* amorphous Si92N8 oxynitride with 45% N: ML-r2SCAN+rVV10 (remark: a learned potential made the glass) modulus of elasticity 156 GPa
* Sm2RuOs3 in P63/mmc, (11-20) facet: ML-DFT (r2SCAN) γ_surf 2.04 J m⁻²
* EuZn6Cu8Au7 in R-3m: ML-DFT (r2SCAN) G 31.7 GPa
* Ca11Ge10 in I4/mmm, (001) facet: ML-DFT (r2SCAN) WF 3.31 eV